ML estimates for materials that may not exist:

crystal  space group  theory  result
orthorhombic Sr₂InSn₆  No. 71  ML-DFT-r2SCAN  elastic constant (C11) 56 GPa
monoclinic Pb₂BiVO₆  No. 14  ML-DFT-HSE06  estimated least direct gap with spin-orbit coupling 3.23 eV
orthorhombic Ag₃Sn(100) on an orthorhombic CaCl₂(010) substrate  -  ML-r²SCAN+rVV10  shortest distance across 2.71 Å
monoclinic RbAg₃Sb₄Pb₄Br₁₈Cl₆  No. 5  ML-r²SCAN+rVV10  formation energy with spin-orbit coupling -0.88 eV/atom